monoclinic Ni₉Ga₈Al₂Zr₂ [C2/m] was studied in ML-DFT-r2SCAN, where its resistivity ρ at 300 K equals 24.4 uOhm cm.
monoclinic Ga₃Mg₁₄Pm₇Te₈ [C2/m] was studied in ML-DFT-r2SCAN, where its resistivity ρ at 300 K equals 62 uOhm cm.
Within ML-DFT-r2SCAN, monoclinic Zr₂Hf₃CaN₆ [C2/m] is found to have a resistivity ρ at 300 K of 24.2 uOhm cm.
Within ML-DFT-r2SCAN, hexagonal tantalum diboride [P6₂22] is found to have a resistivity ρ at 300 K of 13.1 uOhm cm.
tetragonal CuPd₂Rh [P4/mmm] was studied in ML-DFT-r2SCAN, where its resistivity ρ at 300 K equals 8.1 uOhm cm.
CaNb14In5Ga7Cu7 [P4/nmm] was studied in ML-DFT-r2SCAN, where its resistivity ρ at 300 K equals 56 uOhm cm.
Within ML-DFT-r2SCAN, monoclinic NiPdDy₂ [P2₁/m] is found to have a resistivity ρ at 300 K of 22.3 uOhm cm.
Within ML-DFT-r2SCAN, tetragonal SnZn₂Tm₂ [P4₂/mnm] is found to have a resistivity ρ at 300 K of 44.6 uOhm cm.